The following values are all machine-learning estimates of the named functional's results, rather than calculations or measurements. Some random noise has been added.

For the pairing energy (neutral pair from neutral constituents, positive if bound) of a hafnium substitutional next to an indium substitutional in C (Fd-3m), ML-estimated HSE06 hybrid DFT yields 0.5 eV.
The ML-estimated HSE06 hybrid DFT result for the E_b (neutral defects, > 0 is attractive) of Ti_W-Bi_Se in 2H-WSe₂ is 0.4 eV.
The ML-estimated HSE06 hybrid DFT functional places the binding energy E_b (energy released on pairing) for neutral pair from neutral constituents for a Se–Nb defect pair (Se_F–Nb_i) in cubic CaF2 at about 5.6 eV.
Evaluating the binding energy E_b for neutral pair from neutral constituents (energy cost of separating the pair) for the (Bi(O) + Pdᵢ) complex in anatase titania (I4₁/amd, tetragonal) with ML-estimated HSE06 hybrid DFT gives about 3.0 eV.
The binding energy (positive if they attract) (between neutral defects) for Al on B's site next to interstitial Sc in h-BN (P63/mmc), according to ML-estimated HSE06 hybrid DFT, is 1.92 eV.
Using ML-estimated HSE06 hybrid DFT, we find that the binding energy of the complex (positive = bound) for neutral pair from neutral constituents for a nearest-neighbor N_O–As_O pair in ferroelectric orthorhombic HfO2 is 1.1 eV.
What does ML-estimated HSE06 hybrid DFT give for the complex binding energy for neutral pair from neutral constituents (energy released on pairing) of the Ti_{C}-Mn_{i} complex in carbon (Fd-3m, cubic)? 3.8 eV.
According to ML-estimated HSE06 hybrid DFT, the complex binding energy (positive means attraction) for neutral pair from neutral constituents for Te on O's site next to interstitial Ag in rutile SnO2 (P42/mnm) equals 0.5 eV.
Density functional theory with ML-estimated HSE06 hybrid DFT puts the binding energy (positive means attraction) for neutral defects for the Zn-Ni pair (Zn_Si–Ni_Zr) in zircon-type ZrSiO4 at 1.1 eV.
If you need the complex binding energy (positive if bound) for neutral defects for the (H(i)–Ag(i)) defect complex in cubic scandium(III) oxide, ML-estimated HSE06 hybrid DFT gives about 0.70 eV.
Going by ML-estimated HSE06 hybrid DFT, the Eb (energy released on pairing) for neutral pair from neutral constituents for Co incorporated on the Ge sublattice neighboring vanadium incorporated on the Ge sublattice in tetragonal GeO₂ should be 3.2 eV.
